Br₃K₂Rb (space group No. 164) by ML-r2SCAN+SOC => r2SCAN+SOC band gap 4.94 eV
Ca2MnGe2IrO12 (space group P-31c) by ML-r2SCAN+SOC => r2SCAN+SOC band gap 0.41 eV
Ba2YCu5S6 (space group C2/m) by ML-r2SCAN+SOC => r2SCAN+SOC band gap 1.09 eV
La₃O₃₆Ta₁₂Y (space group No. 8) by ML-r2SCAN+SOC => r2SCAN+SOC band gap 3.37 eV
C₄H₁₂GaNO (space group No. 14) by ML-r2SCAN+SOC => r2SCAN+SOC band gap 5.08 eV
KO₉Rh₂SbSr₃ (space group No. 2) by ML-r2SCAN+SOC => r2SCAN+SOC band gap 1.08 eV
CaO₁₁P₂Ta₂ (space group No. 166) by ML-r2SCAN+SOC => r2SCAN+SOC band gap 3.07 eV
ordered Hg₀.₅Zn₀.₅S (space group No. 122) by ML-r2SCAN+SOC => r2SCAN+SOC band gap 1.01 eV
Tl2SnBr6 (space group Fm-3m) by ML-r2SCAN+SOC => r2SCAN+SOC band gap 1.58 eV
Ge₄O₉Rb₂ (space group No. 36) by ML-r2SCAN+SOC => r2SCAN+SOC band gap 3.70 eV
AgO₈Se₂Y (space group No. 14) by ML-r2SCAN+SOC => r2SCAN+SOC band gap 2.67 eV
CsPaS₃ (space group No. 221) by ML-r2SCAN+SOC => r2SCAN+SOC band gap 1.23 eV
Ge12H15F2O4Si (space group P21) by ML-r2SCAN+SOC => r2SCAN+SOC band gap 2.40 eV
alpha-C₂H₂O₄ by ML-r2SCAN+SOC => r2SCAN+SOC band gap 3.70 eV
SnTeS4 (space group P2/m) by ML-r2SCAN+SOC => r2SCAN+SOC band gap 0.70 eV
PRhS (space group No. 198) by ML-r2SCAN+SOC => r2SCAN+SOC band gap 1.63 eV